Properties predicted by machine learning for known or invented materials (not simulated directly)

ML-r²SCAN+rVV10 predicts that a neutral oxygen monovacancy in tetragonal Ga4GeO4 [I-4] (O-rich chemical potentials) has an E_form of 4.23 eV.

ML-r²SCAN+U predicts that a neutral sulfur monovacancy in trigonal Li2MnS2 [P-3m1] (S-rich chemical potentials) has an E_form of 4.64 eV.

ML-DFT (r2SCAN) gives a neutral oxygen monovacancy in orthorhombic Sr2Sb2O7 [Cmcm] (O-rich chemical potentials) an E_form of 3.42 eV.

ML-DFT (r2SCAN) gives a neutral carbon monovacancy in trigonal Sc16NbC3N6 [P3m1] (C-rich chemical potentials) an E_form of 1.91 eV.